# Neural-network predictions

compound, space group, case, method, ionization energy [eV]
AlAsO₃, Pnma, "(210) slab, from the bulk band edges", ML-HSE06, 6.6
LiGaCr₂O₈, C2/m, "(001) slab, from the bulk band edges", ML-HSE06, 8.1
Ba2NbN3, C2/c, "(001) surface, from the bulk band edges", ML-HSE06, 4.5
Ba₂SiSe₄, P2₁/m, "(010) slab, from the bulk band edges", ML-r2SCAN+rVV10, 5.7
In₂S₃, C2/c, "(010) slab, from the bulk band edges", ML-HSE06, 6.7
VO(Te₂O₇)(TeO₄), P1̄, "(101) slab, from the bulk band edges", ML-HSE06, 9.6
TlGaSi3O8, P-1, "(112) surface, from the bulk band edges", ML-HSE06, 8.2
BaAl₂O₄, Pnma, "(101) slab, from the bulk band edges", ML-r2SCAN, 5.5